Approximate values: calculated results with some random noise added.

For a system consisting of Fe interstitial migration in 4H-SiC (P63mc, #186, charge state 0, unpaired electrons: 2), the approximate r2SCAN upper bound on the migration barrier (in all three dimensions) is 2.7 eV.
As for the N_O–Si_Al pair in rhombohedral perovskite AlLaO3, the binding energy (positive if they attract) (between neutral defects) with approximate HSE06 comes out at 3.47 eV.
The approximate r2SCAN result for the solute-vacancy binding energy (positive if they attract) of vacancy-assisted diffusion of substitutional vanadium on Ir sites in fcc Ir (Fm-3m, #225) is -0.20 eV.
Approximate HSE06 segregation energy (from the interior of AlAs) for substitutional Cd on the Al or Ga site at the AlAs/GaAs(001) heterointerface (2D concentration of 1.56×10¹⁴ atoms per cm²): -0.1 eV.
Using approximate r2SCAN, we find that the lowest energy found relative to the nearest pair (charge +3, 4.7 Å apart) for F on O's site next to Ti on Mg's site in MgO (Fm-3m) is about -0.6 eV.
With approximate HSE06, the binding energy (positive if they attract) (Fermi level at mid-gap) for In on Hf's site next to La on Hf's site in monoclinic HfO2 (P21/c) is about 0.1 eV.
Approximate r2SCAN predicts the free energy of segregation to grain boundaries for Te in Mo at 500 K to be -1.6 eV.
Result for the V_O–V_O pair in bixbyite In2O3, approximate r2SCAN level, lowest energy found relative to the nearest pair (charge +4, 4.64 Å apart): about -0.1 eV.
The short answer is that the approximate r2SCAN (VASP, on a learned potential's structure, mesh ang: 32) segregation energy per defect for the C-segregated Σ11(113) GB of Ir (2× cell, interstitial position 1) is -0.61 eV.
Question: For In interstitial migration in θ-Al2O3 (C2/m, #12, charge state +1), what is the upper bound on the migration barrier (in all three dimensions) in approximate r2SCAN? Answer: about 2.5 eV.
The approximate r2SCAN transition level above valence band (0/-1) for the P_In–Zn_In pair in ZB InP is about 1.13 eV.
For Cd in Ag at 550 K, the segregation energy at the deepest site at the approximate r2SCAN level of theory is -0.3 eV.
For Y(0001) on top of Sc2O3(110) (bixbyite type), the approximate r2SCAN+rVV10 with HSE06 band edges electron barrier is 0.6 eV.
Estimated binding energy (positive if they attract) (Mg_Hf(-2) + Si_Hf(0) → Mg_Hf–Si_Hf(-2)) for the Mg_Hf–Si_Hf pair in ferroelectric orthorhombic HfO2 (approximate r2SCAN): about -0.1 eV.
If you need the binding energy (positive if they attract) (between neutral defects) for the Al_Ga–O_N pair in wurtzite GaN, approximate HSE06 gives 0.3 eV.
According to approximate r2SCAN, the segregation energy (from the interior of Si0.5Ge0.5) for O_i at the Si0.5Ge0.5/Si(001) heterointerface (2D concentration of 1.69×10¹⁴ atoms per cm²) (remark: the alloy is an ordered stand-in) equals about 0.1 eV.
Entry for the F_O–Ge_Al pair in corundum (Al2O3): approximate HSE06 metastable transition level above valence band (-1/-2) = 7.2 eV.
